Output of a DFT surrogate for real and hypothetical materials

- AcNi2H6 (P6/mmm), (10-11) surface: ML-RPBE adsorption energy of CO by RPBE -0.45 eV
- tetragonal Cs3La12Zn2In3Te14 (I4/mmm), (001) facet: ML-r²SCAN+rVV10 surface energy 0.24 J/m2
- orthorhombic Zr3AlRu2Rh (Ama2), neutral zirconium vacancy defect (Vac_Zr), Zr-rich limit: ML-DFT (r2SCAN) formation energy 3.21 eV
- AgSbSiS4 (I-4): ML-hybrid DFT (HSE06) electronic permittivity 6.51
- rhombohedral Fe3AlO6 (R-3), oxygen vacancy diffusion, ion charge: -2, path: the easiest: ML-r²SCAN on a learned potential's paths migration barrier 1.03 eV
- ErTaO4 (P2/c), (010) surface: ML-RPBE adsorption energy of HCOO by RPBE 0.67 eV
- monoclinic Eu4Hf13N21 (C2/m), neutral nitrogen vacancy defect (Vac_N), N-rich limit: ML-DFT (r2SCAN) formation energy 0.63 eV
- diamond (100)/ZrNi2Si2 interface: ML-r²SCAN with HSE06 band edges (remark: this method failed a lab check) electron barrier 4.29 eV
- monoclinic LiBiP2O7 (P2_1): ML-r²SCAN+U and HSE06 static dielectric constant 11.5
- TlSnF3 (R3m): ML-r²SCAN+rVV10 formation energy -2.21 eV/atom
- CsCl-type ThTe (110)/defect chalcopyrite ZnAl2Te4 (100) interface: ML-r²SCAN+rVV10 (remark: this method failed a lab check) work of separation 0.81 J/m²
- triclinic SrAl2(As2S7)2 (P-1): ML-DFT (r2SCAN) static dielectric constant 10.1